Estimates, from a fitted model

# ML-estimated stiffness coefficient C12 [GPa]; ML-estimated α_L [10⁻⁶/K]; ML-estimated enthalpy of formation [eV/atom]
LuB2Rh2C = 184, 6.7, -0.59
cesium rubidium chloride (CsRbCl2) (space group Fm-3m) = 7.1, 39.7, -2.26
F0.6P0.4 = 6.2, 32.1, -1.89
As3Mo5 = 148, 9.1, -0.25